ML-r2SCAN predicts that KP$_4$N$_7$ [Pnma, No. 62] (at 300 K) has a monoisotopic lattice thermal conductivity of 11.2 W m⁻¹ K⁻¹. ML-r²SCAN+U gives MnFeF5 [Cmme] (at 300 K) a monoisotopic lattice thermal conductivity of 2.67 W m⁻¹ K⁻¹. ML-r2SCAN gives Sn$_2$ThGe$_4$Si$_8$O$_4$ [R$\bar{3}$m, No. 166] (temperature: 300) an isotopically pure average lattice thermal conductivity at 300 K (r2SCAN, BTE) of 17.7 W m⁻¹ K⁻¹. ML-r2SCAN gives KYTe$_2$ [R$\bar{3}$m, No. 166] an isotopically pure average lattice thermal conductivity at 300 K (r2SCAN, BTE) of 3.18 W m⁻¹ K⁻¹. ML-r2SCAN gives La$_3$NO$_7$ [P$\bar{1}$, No. 2] (at 300 K) a monoisotopic lattice thermal conductivity of 2.33 W m⁻¹ K⁻¹. ML-r2SCAN gives InAl$_2$As$_3$ [P6$_3$, No. 173] (at 300 K) a monoisotopic lattice thermal conductivity of 19.6 W m⁻¹ K⁻¹. ML-r²SCAN+U gives DySc$_6$Co$_4$Cu$_3$O$_{18}$ [P3m1, No. 156] (at 300 K) a monoisotopic lattice thermal conductivity of 7.2 W m⁻¹ K⁻¹. ML-r2SCAN gives Fe$_2$O(PO$_4$) [C2, No. 5] (at 300 K) a monoisotopic lattice thermal conductivity of 3.4 W m⁻¹ K⁻¹. ML-r²SCAN+U gives Cd$_2$H$_{23}$C$_{25}$N$_5$O$_{12}$ [R$\bar{3}$, No. 148] (at 300 K) a monoisotopic lattice thermal conductivity of 1.35 W m⁻¹ K⁻¹. ML-r²SCAN+rVV10 gives Rb$_2$Ho$_2$Sc$_2$S$_7$ [R$\bar{3}$m, No. 166] (at 300 K) a monoisotopic lattice thermal conductivity of 3.13 W m⁻¹ K⁻¹. ML-r²SCAN+rVV10 gives MgZn3S4 [P63/mcm] (at 300 K) a monoisotopic lattice thermal conductivity of 13.3 W m⁻¹ K⁻¹. ML-r²SCAN+rVV10 gives Sr$_4$Ag$_3$B$_3$Te$_9$Se [Pca2$_1$, No. 29] (at 300 K) a monoisotopic lattice thermal conductivity of 0.35 W m⁻¹ K⁻¹. ML-r2SCAN predicts that NaGdMoWO7 [C2/c] (at 300 K) has a monoisotopic lattice thermal conductivity of 3.5 W m⁻¹ K⁻¹. ML-r²SCAN+U predicts that alpha-Ba$_2$P$_2$O$_7$ (at 300 K) has a monoisotopic lattice thermal conductivity of 1.33 W m⁻¹ K⁻¹. ML-r2SCAN gives LuMgB24C4 [Imm2] (temperature: 300) an isotopically pure average lattice thermal conductivity at 300 K (r2SCAN, BTE) of 24.1 W m⁻¹ K⁻¹. ML-r2SCAN predicts that Bi2Mg2SiO7 [P-421m] (at 300 K) has a monoisotopic lattice thermal conductivity of 2.15 W m⁻¹ K⁻¹. ML-r2SCAN gives Ca$_3$Ge$_7$As$_7$N$_{23}$ [I2$_1$3, No. 199] (at 300 K) a monoisotopic lattice thermal conductivity of 3.13 W m⁻¹ K⁻¹. ML-r2SCAN predicts that InLuAsP [R3m, No. 160] (at 300 K) has a monoisotopic lattice thermal conductivity of 8.3 W m⁻¹ K⁻¹. ML-r²SCAN+rVV10 gives Hg(NO3)2 [Pa-3] (temperature: 300) an isotopically pure average lattice thermal conductivity at 300 K (r2SCAN, BTE) of 0.74 W m⁻¹ K⁻¹. ML-r²SCAN+rVV10 predicts that Li$_2$Zn$_{13}$Te$_{14}$ [P222$_1$, No. 17] has an isotopically pure average lattice thermal conductivity at 300 K (r2SCAN, BTE) of 7.6 W m⁻¹ K⁻¹. ML-r²SCAN+rVV10 gives MgSb2I2 [P-3m1] (at 300 K) a monoisotopic lattice thermal conductivity of 3.7 W m⁻¹ K⁻¹. ML-r2SCAN gives CaHfGeTeO$_8$ [Pcca, No. 54] (at 300 K) a monoisotopic lattice thermal conductivity of 5.5 W m⁻¹ K⁻¹. ML-r2SCAN predicts that MgCdSn$_2$P$_4$ [I$\bar{4}$, No. 82] has an isotopically pure average lattice thermal conductivity at 300 K (r2SCAN, BTE) of 15.7 W m⁻¹ K⁻¹. ML-r²SCAN+rVV10 gives Sr$_9$In$_2$Re$_6$Sb$_3$N$_{15}$ [P6$_3$/mmc, No. 194] (temperature: 300) an isotopically pure average lattice thermal conductivity at 300 K (r2SCAN, BTE) of 3.04 W m⁻¹ K⁻¹.